A fitted model's guesses for known or invented materials.

Calculations on amorphous Hf68Ta25Si7 oxide with ML-r²SCAN (remark: a learned potential made the glass) yield a low-frequency dielectric constant of 17.
Calculations on non-crystalline Ag₀.₄Ge₀.₀₃As₀.₅₇ with ML-r²SCAN (remark: a learned potential made the glass) yield a low-frequency dielectric constant of 24.